Estimates for ideal, clean interfaces

Al(110) [Fm3̄m]/SrTl(110) [Pm3̄m] stack; ML-estimated r2SCAN+rVV10; interfacial work of separation: 1.7 J/m^2
Ta₂GaC(0001) [P6₃/mmc]/FePd(101) [P4/mmm] stack; ML-estimated r2SCAN+rVV10; interfacial work of separation: 4.8 J/m^2
Immm Nb3B4(101) on P-3m1 SnS2(0001); ML-estimated r2SCAN+rVV10 (remark: this method failed a lab check: work of separation); interfacial work of separation: 2.3 J/m^2
Pt(110) [Fm3̄m]/NdPt₂(100) [Fd3̄m] stack; ML-estimated r2SCAN+rVV10; interfacial work of separation: 4.6 J/m^2
Fe(100) [Im3̄m]/NaH(100) [Fm3̄m] stack; ML-estimated r2SCAN+rVV10 (remark: this method failed a lab check: work of separation); interfacial work of separation: 1.2 J/m^2
Pbcn FeAl3Si2(100) on I4/mmm TaNi2(001); ML-estimated r2SCAN+rVV10; interfacial work of separation: 3.9 J/m^2
Re(0001)–C54-type TiSi₂(010) interface; ML-estimated r2SCAN+rVV10 (remark: this method has passed no lab check, and failed one on pairs that react); interfacial work of separation: 4 J/m^2
P63/mcm Hf5Al3N(10-10) on P4/mmm BaNb7O9(001); ML-estimated r2SCAN+rVV10; interfacial work of separation: 1.8 J/m^2
CoPt(100) [P4/mmm]/ThNi₂(101̄0) [P6/mmm] stack; ML-estimated r2SCAN+rVV10; interfacial work of separation: 4.7 J/m^2
YSi(111) [Cmcm]/HfSiO₄(101) [I4₁/amd] stack; ML-estimated r2SCAN+rVV10 (remark: this method failed a lab check: work of separation); interfacial work of separation: 2 J/m^2
V₃Ge(111) [Pm3̄n]/Pr₂O₂S(0001) [P3̄m1] stack; ML-estimated r2SCAN+rVV10 (remark: this method failed a lab check: work of separation); interfacial work of separation: 2.4 J/m^2
ZrS₃(001) [P2₁/m]/MgRh₂O₄(110) [Fd3̄m] stack; ML-estimated r2SCAN+rVV10; interfacial work of separation: 0.9 J/m^2
Be(0001)–CoSi₂(110) interface; ML-estimated r2SCAN+rVV10 (remark: this method has passed no lab check, and failed one on pairs that react); interfacial work of separation: 3 J/m^2
Pm-3m HoMg(100) on Cmcm TiSi2(010); ML-estimated r2SCAN+rVV10; interfacial work of separation: 3.2 J/m^2